These calculated values have been blurred a little, so none is exact

Compound	Symmetry	System	Method	Remark	Result
hexagonal lanthanum(III) oxide	-	Zr-Al pair (Zr_{La}–Al_{La})	approximate HSE	the host may rearrange around Al_La–Zr_La(+2)	(2+/+) thermodynamic transition level below the conduction band edge 4.99 eV
hafnium dioxide	Pca21	Sr-C pair (Sr_{Hf}–C_{O})	approximate HSE	-	(3−/4−) thermodynamic transition level below the conduction band edge 1.55 eV